Estimates for ideal, clean interfaces

crystal	theory	remark	work of separation [J/m²]
face-centered cubic Pb(111)/NaCl-type TbN(100) interface	ML-predicted r2SCAN+rVV10	this method failed a lab check: work of separation	0.85
cubic ZrMo$_2$(111)/hexagonal MoTe$_2$(0001) interface	ML-predicted r2SCAN+rVV10	this method failed a lab check: work of separation	1.63
rhombohedral Bi$_4$Se$_3$(0001)/orthorhombic Ir$_2$Si(010) interface	ML-predicted r2SCAN+rVV10	-	1.36
Li(110) on TiO2(101) (anatase structure)	ML-predicted r2SCAN+rVV10	this method failed a lab check: a work of adhesion's change between two substrates	2.12
tetragonal Mo$_5$Ge$_3$(110)/CsCl-type HoRh(111) interface	ML-predicted r2SCAN+rVV10	-	3.65
Fm-3m ThSe(100) on Pna21 CdP2(100)	ML-predicted r2SCAN+rVV10	this method failed a lab check: work of separation	0.73
tetragonal TiSb$_2$(101)/tetragonal AgAlS$_2$(110) interface	ML-predicted r2SCAN+rVV10	this method failed a lab check: work of separation	0.89
hexagonal TaSi$_2$(0001)/body-centered cubic Li(110) interface	ML-predicted r2SCAN+rVV10	-	2.05